These calculated values have been blurred a little, so none is exact

approximate r2SCAN predicts that H(i) in bcc W has a long-range migration barrier (in all three dimensions) of 0.46 eV.

approximate HSE06 gives Zn migration by the interstitial mechanism in GaAs [F-43m] (zinc-blende, charge 0) a migration energy (in all three dimensions) of 1 eV.

approximate r2SCAN gives the F_O–V_O complex in charge state +3 in GeO2 [P3121] (α-quartz) (remark: The guest and the vacancy have formal charges of one sign, so they may repel, and be kept together only by the definition; In r2SCAN a form with the empty site further from the guest, or the host further rearranged, lies up to 0.2 eV below the lowest compact form) a migration energy (along [0 0 1]) of 2.38 eV.

approximate r2SCAN predicts that P interstitial [+3] in 3C-SiC (remark: In r2SCAN a form with the displaced host atom further from the guest, or the host further rearranged, lies up to 0.5 eV below the lowest compact form) has an energy barrier for diffusion (excluding formation) (in all three dimensions) of 1.58 eV.

approximate r2SCAN gives interstitial gold diffusion in BN [P63/mmc] (hexagonal, charge +1) a migration energy (within the (0 0 1) plane) of 0.13 eV.

approximate r2SCAN predicts that Sb interstitial in charge state +3 in wurtzite ZnO (remark: In r2SCAN a form with the displaced host atom further from the guest, or the host further rearranged, lies up to 0.3 eV below the lowest compact form) has an energy barrier for diffusion (excluding formation) (within the (0 0 1) plane) of 1.1 eV.

approximate HSE06 gives Ta(i) in the +5 charge state in BeO [P63mc] (wurtzite) (remark: r2SCAN's barrier changed by +0.32 eV from the smaller supercell to the larger, so it may not be converged in the cell's size; In r2SCAN another form that isn't compact lies up to 0.2 eV below the one that the barrier counts from) a kinetic barrier to long-range diffusion (within the (0 0 1) plane) of 1.99 eV.

approximate r2SCAN gives Ag in interstitial configuration, q = +2 in crystalline InGaZnO4, with Ga and Zn ordered in rows (unpaired electrons: 1) (remark: In r2SCAN a form with the displaced host atom further from the guest, or the host further rearranged, lies up to 0.2 eV below the lowest compact form) a migration enthalpy (along [0 1 0]) of 0.6 eV.

approximate r2SCAN predicts that Zr in interstitial configuration with charge +4 in Y3Al5O12 [Ia-3d] (garnet) (remark: In r2SCAN a form with the displaced host atom further from the guest, or the host further rearranged, lies up to 0.2 eV below the lowest compact form) has a migration barrier (in all three dimensions) of 1.97 eV.

approximate r2SCAN gives the +2 state of Ag atom at an interstitial site in rhombohedral LiTaO3 (unpaired electrons: 1) a hopping barrier for long-range diffusion (within the (0 0 1) plane) of 1.91 eV.

approximate r2SCAN gives the 0 state of C on interstitial sites in ZnTe (zinc-blende) a migration energy (in all three dimensions) of 1.3 eV.

approximate HSE06 predicts that Ge migration by the interstitial mechanism in Y2O3 [Ia-3] (bixbyite, charge 0) has a hopping barrier for long-range diffusion (in all three dimensions) of 0.83 eV.

approximate r2SCAN gives Be(i) with charge +2 in SiGe, ordered as zinc blende (the real alloy is random) a diffusion barrier (in all three dimensions) of 0.4 eV.

approximate r2SCAN predicts that the +1 state of mobile interstitial Au in AlN (wurtzite) has a migration barrier (within the (0 0 1) plane) of 1.27 eV.

approximate r2SCAN gives migration of interstitial hafnium in BAs [F-43m] (zinc-blende, charge 0) a rate-limiting migration barrier (in all three dimensions) of 1.75 eV.

approximate r2SCAN gives In_Ru + V_Ru complex in Ru [P63/mmc] (hcp) a migration barrier (in all three dimensions) of 2.43 eV.